Estimates for ideal, clean interfaces

cubic SrHg (111) on a fcc Ag (111) substrate by surrogate r²SCAN+rVV10 -> work of separation 1.5 J/m²
Pnma PtGe(001) on Im-3m Na(110) by surrogate r²SCAN+rVV10 -> work of separation 1.5 J/m²